These calculated values have been blurred a little, so none is exact

approximate HSE06 predicts that the In_Hf-Zr_Hf complex in monoclinic HfO2 has an association energy (positive = bound) for (In_Hf-Zr_Hf)⁻ from In_Hf⁻ + Zr_Hf⁰ of -0.17 eV. approximate HSE06 gives the La_Zr-Ta_Hf complex in ZrHfO4 in Pc (an ordered alloy) an association energy (positive = bound) for (La_Zr-Ta_Hf)⁺ from La_Zr⁰ + Ta_Hf⁺ of 0.07 eV. approximate HSE06 predicts that Ge on Si's site next to In on Si's site in diamond cubic Si in Fd-3m has an association energy (positive = bound) for Fermi level in the middle of the gap of -0.13 eV. approximate HSE06 gives the Mn_Ga-S_N complex in hexagonal GaN an association energy (positive = bound) for (Mn_Ga-S_N)²⁺ from Mn_Ga⁺ + S_N⁺ of 0.14 eV. approximate HSE06 gives the Y_Al-V_Al complex in sapphire (Al2O3) (remark: Y_Al–v_Al(+2) can rearrange into a lower defect; the host may rearrange around Y_Al–v_Al(+2); Y_Al–v_Al can rearrange into a lower defect; v_Al(+2) can rearrange into a lower defect; the host may rearrange around v_Al(+2); v_Al can rearrange into a lower defect) an association energy (positive = bound) for (Y_Al-V_Al)²⁺ from Y_Al⁰ + V_Al²⁺ of 0.54 eV. approximate HSE06 predicts that N on C's site next to a vacancy of Si in 3C-SiC in F-43m (remark: v_Si can rearrange into a lower defect) has an association energy (positive = bound) for (N_C-V_Si)⁰ from N_C⁺ + V_Si⁻ of 1.64 eV. approximate HSE06 predicts that the Be_Ga-Zn_Ga complex in β-Ga2O3 (remark: the host may rearrange around Be_Ga–Zn_Ga(+2)) has an association energy (positive = bound) for (Be_Ga-Zn_Ga)²⁺ from Be_Ga⁺ + Zn_Ga⁺ of 0.86 eV. approximate HSE06 gives In on Ga's site next to interstitial Li in zinc-blende GaAs in F-43m an association energy (positive = bound) for Fermi level at the valence band maximum of 0.12 eV. approximate HSE06 gives the Al_C-Ge_C complex in C in Fd-3m an association energy (positive = bound) for (Al_C-Ge_C)⁺ from Al_C⁺ + Ge_C⁰ of 1.95 eV. approximate HSE06 predicts that the Si_Al-N_i complex in 2H-AlN has an association energy (positive = bound) for (Si_Al-N_i)⁰ from Si_Al⁺ + N_i⁻ of 1.16 eV. approximate HSE06 predicts that Re on Mo's site next to Se on S's site in 2H-MoS2 in P63/mmc (remark: the donor level of Re_Mo is probably too deep) has an association energy (positive = bound) for (Re_Mo-Se_S)⁻ from Re_Mo⁰ + Se_S⁰ + e⁻ of 0.28 eV. approximate HSE06 gives the B_Si-P_Si complex in Si2N2O in Cmc2_1 an association energy (positive = bound) for Fermi level at the valence band maximum of -0.05 eV.